At the ML-r²SCAN+rVV10 with HSE06 band edges level, Rh(111) deposited on CaF2(110) shows an electron Schottky barrier of 4.77 eV.
According to ML-r²SCAN+rVV10 with HSE06 band edges, TiAl(101) deposited on NaF(110) has an electron Schottky barrier of 1.87 eV.
According to ML-r²SCAN+rVV10 with HSE06 band edges, W(110) deposited on LaScO3(010) has an electron Schottky barrier of 2.29 eV.
According to ML-r²SCAN+rVV10 with HSE06 band edges, CuPd(110) on LiAlO2(100) (γ-LiAlO2 structure) has an electron Schottky barrier of 2.71 eV.
According to ML-r²SCAN+rVV10 with HSE06 band edges, Rh(001) deposited on Ta2O5(100) has an electron Schottky barrier of 1.36 eV.
At the ML-r²SCAN+rVV10 with HSE06 band edges level, Ca(111) deposited on CaMoO4(001) shows an electron Schottky barrier of 0.38 eV.
At the ML-r²SCAN+rVV10 with HSE06 band edges level, Cu3Au(111) deposited on Al2SiO5(001) shows an electron Schottky barrier of 3.76 eV.
At the ML-r²SCAN+rVV10 with HSE06 band edges level, Pt3Sn(111) on LiTaO3(10−10) (lithium niobate structure) shows an electron Schottky barrier of 1.96 eV.
At the ML-r²SCAN+rVV10 with HSE06 band edges level, Tl(0001) on Zr-ended SrZrO3(101) (orthorhombic perovskite structure) shows an electron Schottky barrier of 1.77 eV.
At the ML-r²SCAN+rVV10 with HSE06 band edges level, Cu(001) deposited on CaCO3(10−14) shows an electron Schottky barrier of 3.50 eV.
According to ML-r²SCAN+rVV10 with HSE06 band edges, CoAl(110) deposited on α-silicon nitride-type Si3N4(10−10) has an electron Schottky barrier of 3.92 eV.
According to ML-r²SCAN+rVV10 with HSE06 band edges, Al3Sc(111) deposited on polar orthorhombic hafnia-type HfO2(210) has an electron Schottky barrier of 1.99 eV.